Estimates, from a fitted model

# ML-estimated room-temperature thermal conductivity [W/(m K)]; ML-estimated highest phonon frequency [cm-1]; ML-estimated Debye characteristic temperature [K]
CrGeS3: 3.58 439 290
Nb4Be3CaO14: 1.74 1048 560
CuBaTeO5 (C2/c): 2.73 779 330
InLuNa2SF14: 1.06 876 250
Sr0.94Ca0.06RuO3: 5.8 658 420
Na2Si3: 2.90 480 390
Li5RbSe3: 2.54 384 300
Re0.09Rh0.91: 72 242 450
CoGe2HSe6 (P-1): 1.49 909 190
TbRbF4 (I41/a): 2.36 423 280
La2SrSi3O10 (C222): 1.88 1013 460
Zr0.95Hf0.05O2: 5.6 746 570
Gd3In5S12: 1.21 350 270
Sr4SbAsO: 1.11 319 260
IrHfSb (F-43m): 7.6 188 270
ErTe2Ag: 0.92 156 180
K3SbS3: 1.06 326 200
AgNaTe (Pnma): 0.54 164 170
Cu3NbS3.45Se0.55: 2.83 436 290
GaSb0.94As0.06: 15.1 238 270
Li0.92Ag0.08InSe2: 2.68 346 220
Cs3Tb10Cl21F4: 0.69 360 190
YPdSb0.5Bi0.5: 2.16 180 260
CdLu2Te4: 1.32 167 160
CaGe7P10: 3.34 417 360
Sn3Sr2NCl7: 0.55 478 190
LiY0.49Sm0.51F4: 3.63 480 390
Si0.93Sn0.07: 28.3 518 540
W6CrLa3Cs3O27: 1.87 990 270
FeLiTe2 (I-42d): 3.43 297 180
neodymium digermanate (Nd2Ge2O7): 2.21 843 430
Mn8BaAs5: 2.06 273 290